Sn<sub>3</sub>HfO<sub>8</sub> in P2<sub>1</sub>, no. 4 | ML-r²SCAN | shear modulus 95 GPa
NbTiRaLiO<sub>6</sub> in F-43m, no. 216 | ML-r²SCAN | mean electron effective mass 0.8 electron masses
Bi<sub>2</sub>Ba<sub>5</sub>O<sub>2</sub> in Ima2, no. 46 | ML-r2SCAN+rVV10 | bulk modulus 33 GPa
Mg<sub>6</sub>Rb<sub>7</sub>H<sub>19</sub> in R3, no. 146, Ni atom occupying a Mg lattice site | ML-r2SCAN with HSE06 band edges (remark: further charges may be stable) | transition level above valence band (+1/0) 1.5 eV
In(101)/MgF<sub>2</sub>(110) (rutile structure) interface | ML-r2SCAN+rVV10 (remark: this method failed a lab check) | work of separation 0.4 J/m²
ZnSe/Zn0.375Mg0.625Te on GaSb(001) | ML-HSE06+SOC (remark: this method failed a lab check) | electron barrier from the first layer into the second 1.1 eV
Ga<sub>14</sub>Se<sub>19</sub> in C2, no. 5 | ML-TASK | predicted band gap 2.3 eV
InGaSb (68.75% In)/In<sub>0.125</sub>Al<sub>0.375</sub>Ga<sub>0.5</sub>As (substrate: InAs<sub>0.3125</sub>Sb<sub>0.6875</sub>(001)) | ML-HSE06+SOC (remark: this method failed a lab check) | hole barrier from the first layer into the second 0.2 eV
amorphous Ga<sub>34</sub>Ge<sub>35</sub>Si<sub>7</sub>Sb<sub>7</sub>Te<sub>17</sub> (at.%) | an ML model of a learned potential | density 5.0 g/cm³
InAsSb (37.5% Sb)/In<sub>0.125</sub>Al<sub>0.875</sub>As<sub>0.5</sub>Sb<sub>0.5</sub> (substrate: InAs(110)) | ML-HSE06+SOC (remark: this method failed a lab check) | electron barrier from the first layer into the second 1.0 eV
amorphous Al<sub>63</sub>Zr<sub>33</sub>H<sub>4</sub> (at.%, density 2.071 g/cm³) | ML-r²SCAN (remark: a learned potential made the glass) | static dielectric constant 16
ZnMg<sub>2</sub>Te<sub>3</sub>(010) surface in Cc, no. 9 | ML-r²SCAN | ionization potential 5.9 eV
InCrO2 in P4/mmm | ML-r²SCAN | formation energy -1.7 eV per atom
amorphous SiO<sub>2</sub>/HfO<sub>2</sub> with a mixed-oxide dipole layer (50% W, 50% Lu) | ML-r²SCAN (remark: a learned potential made the glass; this method failed a lab check; the HfO2 is largely crystalline) | threshold shift -0.08 V
KAgCuNbSe4 in Ama2 | ML-r2SCAN+rVV10 | formation energy -0.8 eV per atom
Rh<sub>2</sub>FeCr in I-4m2, no. 119, neutral Fe vacancy, Fe-rich | ML-r²SCAN | formation energy 2.1 eV
BaAcScGeO₆ in No. 1 | ML-r²SCAN | formation energy -3.2 eV per atom
ScLiF<sub>4</sub> in Pbcn, no. 60 | ML-r²SCAN | hole mass 11 m_e
amorphous Al<sub>0.48</sub>Zr<sub>0.19</sub>Hf<sub>0.17</sub>Lu<sub>0.16</sub>O<sub>0.33</sub>N<sub>0.9</sub> | ML-r2SCAN+rVV10 (remark: a learned potential made the glass) | Young's modulus 164 GPa
OsSbSe in P21/c | ML-r2SCAN and PBEsol+U | static dielectric constant 27
β-(Al<sub>0.75</sub>Ga<sub>0.25</sub>)<sub>2</sub>O<sub>3</sub>/β-Al<sub>0.25</sub>In<sub>0.25</sub>Ga<sub>1.5</sub>O<sub>3</sub> (substrate: β-Al<sub>0.25</sub>Ga<sub>1.75</sub>O<sub>3</sub>(010)) | an ML model of a dielectric-dependent hybrid+SOC (remark: this method failed a lab check) | electron barrier from the first layer into the second -1.5 eV
Mg<sub>23</sub>Ba<sub>6</sub>Si in Fm-3m, no. 225 | ML-r²SCAN | plasma frequency 2.0 eV
LaNaB<sub>2</sub>O<sub>5</sub> in Pna2<sub>1</sub>, no. 33 | ML-r²SCAN (remark: without LO-TO splitting) | highest zone-center phonon frequency 1471 cm⁻¹
Rh3B7O13Cl in F-43c | ML-HSE06 | predicted band gap 2.6 eV